monolayer MoSSe (Se side down) on Sb(01-12) by ML-r²SCAN+rVV10 → unrelaxed work of adhesion 0.36 J/m2
HfO2 (hafnia) (I41/amd), (001)-oriented surface by ML-RPBE → adsorption energy of CH3 calculated with the RPBE functional 1.79 eV
LuSbF8 (F-43m) by ML-r2SCAN meta-GGA → high-frequency dielectric constant 2.00
HoSF (P4/nmm), (110) surface, from the bulk band edges by ML-r2SCAN meta-GGA (remark: 4f levels left out) → ionisation energy 5.71 eV
junction between β-Al1.5In0.5O3 and β-Al1.25In0.5Ga0.25O3, strained to β-Al1.25Ga0.75O3 (001) by an ML model of a dielectric-dependent hybrid+SOC (remark: this method failed a lab check) → ΔEc (β-Al1.25In0.5Ga0.25O3 relative to β-Al1.5In0.5O3) -0.39 eV
Na3CoO4 (Pnma) by ML-r²SCAN+U → hole effective mass mh* 10.8 m_0
Fm-3m Na2S(111) on F-43m CdTe(111)A, fit 3 by ML-r²SCAN+rVV10 with HSE06 band edges → ΔEv (Na2S relative to CdTe) -1.37 eV
ordered Ba0.5Sr0.5AgAs (P1) by ML-r²SCAN and r²SCAN+rVV10 → static dielectric constant 21.7
bilayer of SnSeS by ML-r²SCAN+rVV10 (remark: this method failed a lab check) → work of adhesion 0.250 J/m2
Ca4BeCd3Se8 (Pc) by ML-r2SCAN meta-GGA → static dielectric constant 9.1
non-crystalline In9Sb38S53 by ML-r²SCAN+rVV10 (remark: a learned potential made the glass) → Young's modulus 26.2 GPa
amorphous B43In43Si14 oxide by ML-r²SCAN+rVV10 (remark: a learned potential made the glass) → formation energy per atom -2.29 eV atom⁻¹
amorphous Zr19Se40Te41 by ML-r²SCAN+rVV10 (remark: a learned potential made the glass) → density (d) 5.17 g/cm3
junction between In0.8125Ga0.1875As0.875Sb0.125 and GaAs0.0625Sb0.9375, strained to GaSb (110) by ML-HSE06+SOC (remark: this method failed a lab check) → ΔEc (GaAs0.0625Sb0.9375 relative to In0.8125Ga0.1875As0.875Sb0.125) 0.81 eV
AgCrVS4 (Imma) by ML-r2SCAN meta-GGA → shear modulus G 25.7 GPa
Ni(111) in contact with TaN-terminated Ta2N(10−11) (ε-Fe2N structure) by ML-r²SCAN+rVV10 (remark: this method failed a lab check) → interfacial work of separation 3.41 J/m2